ML-r2SCAN with HSE06's shift gives amorphous Ti50Cu50 oxide (remark: a learned potential made the glass; this method failed a lab check) an index of refraction at 633 nm of 2.303.

ML-r2SCAN with HSE06's shift gives a-Si$_{0.59}$H$_{0.32}$Fe$_{0.09}$ (2.027 g/cc) (remark: a learned potential made the glass; this method failed a lab check) an index of refraction at 633 nm of 3.31.

ML-r2SCAN with HSE06's shift predicts that amorphous silicon aluminum oxynitride (Al/(Si+Al) = 0.09, N/(N+O) = 0.25) (remark: a learned potential made the glass; this method failed a lab check) has an index of refraction at 633 nm of 1.622.

ML-r2SCAN with HSE06's shift gives a-Ta$_{0.86}$Sn$_{0.14}$O$_{2.43}$ (remark: a learned potential made the glass; this method failed a lab check) an index of refraction at 633 nm of 2.089.

ML-r2SCAN with HSE06's shift gives a-B$_{0.54}$Hf$_{0.46}$O$_{1.73}$ (remark: a learned potential made the glass; this method failed a lab check) an index of refraction at 633 nm of 1.818.

ML-r2SCAN with HSE06's shift predicts that amorphous Lu55Hf45 oxide (remark: a learned potential made the glass; this method failed a lab check) has an index of refraction at 633 nm of 2.022.

ML-r2SCAN with HSE06's shift predicts that amorphous hafnium magnesium oxynitride (Mg/(Hf+Mg) = 0.23, N/(N+O) = 0.25) (remark: a learned potential made the glass; this method failed a lab check) has an index of refraction at 633 nm of 2.207.

ML-r2SCAN with HSE06's shift predicts that amorphous indium hafnium tungsten oxide (In0.59Hf0.22W0.19O1.895) (remark: a learned potential made the glass; this method failed a lab check) has an index of refraction at 633 nm of 2.072.

ML-r2SCAN with HSE06's shift predicts that a-Zn$_{0.53}$P$_{0.39}$Na$_{0.08}$O$_{1.55}$ (remark: a learned potential made the glass; this method failed a lab check) has an index of refraction at 633 nm of 1.678.

ML-r2SCAN with HSE06's shift predicts that a-Ta$_{0.38}$Ti$_{0.27}$Y$_{0.19}$Li$_{0.16}$O$_{1.86}$ (remark: a learned potential made the glass; this method failed a lab check) has an index of refraction at 633 nm of 2.124.

ML-r2SCAN with HSE06's shift predicts that amorphous silicon zirconium oxynitride (Zr/(Si+Zr) = 0.3, N/(N+O) = 0.5) (remark: a learned potential made the glass; this method failed a lab check) has an index of refraction at 633 nm of 2.027.

ML-r2SCAN with HSE06's shift gives amorphous Ni59Nb41 oxide (remark: a learned potential made the glass; this method failed a lab check) an index of refraction at 633 nm of 2.121.